Approximate values: calculated results with some random noise added.

This section concerns amorphous Be0.8Ti0.2O1.2 on InGaAs2 (remark: a learned potential made the glass; this method failed its lab check), whose electron barrier in approximate r2SCAN with hybrid band edges is about 2.20 eV.
Here the lowest energy found relative to the nearest pair (charge -1, 4.68 Å apart) for the P-vacancy pair (P_Se–Va_Se) in 2H-WSe₂ is given by approximate r²SCAN as about 0.13 eV.
With the approximate r2SCAN+rVV10 with HSE06 band edges functional, the electron barrier for Ag(001) on AlF3(11−20) (rhombohedral trifluoride structure) works out to 1.38 eV.
Going by approximate HSE06, the migration barrier (in all three dimensions) for Pᵢ diffusion in tetragonal GeO₂ (#136, rutile, +3 charge state) should be 2.9 eV.
Next is the vacancy-H pair (Va_Ga–Hᵢ) in monoclinic Ga₂O₃ (remark: v_Ga–H_i can rearrange into a lower defect; v_Ga can rearrange into a lower defect), where approximate PBE0 puts the binding energy (positive if they attract) (v_Ga(-3) + H_i(+1) → v_Ga–H_i(-2)) at about 2.07 eV.
Note on F on O's site next to interstitial O in HfO2 (Pca21) (remark: the host may rearrange around F_O–O_i(-3)): binding energy (positive if they attract) (F_O(-1) + O_i(-2) → F_O–O_i(-3)) with approximate HSE06 is about 1.0 eV.
For TiS on β-Ga2O3(-201) (remark: this method failed its lab check), we find the approximate r2SCAN with HSE06 band edges electron barrier to be about -0.24 eV.
Modelling interstitial O in monoclinic ZrO2 (P21/c) with approximate PBE0, one finds that the metastable transition level above valence band (+1/0) is 1.4 eV.
